Machine-learning estimates, not calculations

Crystal & Method & Remark & Work of separation [J/m²] \\
\hline
cubic TmAu(110) grown on cubic Na(110) & estimated r²SCAN+rVV10 & - & 1 \\
Cmce LaOS(201) on Fd-3m Ge(100) & estimated r²SCAN+rVV10 & - & 1.3 \\
Ag(111)/LiNbO$_3$(11−20) stack & estimated r²SCAN+rVV10 & this method failed a lab check: a work of adhesion's change between two substrates & 0.6 \\
Ce(001)/B-ended HfB$_2$(0001) stack & estimated r²SCAN+rVV10 & this method has passed no lab check, and failed one on pairs that react & 5.1 \\
cubic ZnS(110) grown on orthorhombic Na$_2$PtO$_2$(011) & estimated r²SCAN+rVV10 & - & 0.4 \\
tetragonal MnIr(112) grown on orthorhombic Ta$_3$N$_5$(001) & estimated r²SCAN+rVV10 & this method failed a lab check: work of separation & 2.8 \\
Ce(001)/MoB(110) stack & estimated r²SCAN+rVV10 & this method has passed no lab check, and failed one on pairs that react & 3.3 \\
cubic Cs(100) grown on hexagonal Lu(10-11) & estimated r²SCAN+rVV10 & - & 0.6 \\
orthorhombic NiGe(101) grown on hexagonal InN(10-10) & estimated r²SCAN+rVV10 & this method failed a lab check: work of separation & 2 \\
Pb(001)/Zr-ended SrZrO$_3$(010) stack & estimated r²SCAN+rVV10 & this method failed a lab check: a work of adhesion's change between two substrates & 0.6 \\
tetragonal CoSn$_2$(101) grown on orthorhombic CaCl$_2$(010) & estimated r²SCAN+rVV10 & this method failed a lab check: work of separation & 0.3 \\
hexagonal NbB$_2$(10-11) grown on tetragonal TaRu(101) & estimated r²SCAN+rVV10 & - & 4.3 \\
tetragonal RuO$_2$(101) grown on rhombohedral Bi(01-12) & estimated r²SCAN+rVV10 & - & 0.9 \\
tetragonal Sn(110) grown on tetragonal TaO$_2$(100) & estimated r²SCAN+rVV10 & - & 0.7 \\
rhombohedral ZnPtF$_6$(01-12) grown on rhombohedral RbDyS$_2$(10-14) & estimated r²SCAN+rVV10 & - & 0.7 \\
cubic HfPdSn(100) grown on cubic CdSe(100) & estimated r²SCAN+rVV10 & - & 1.9 \\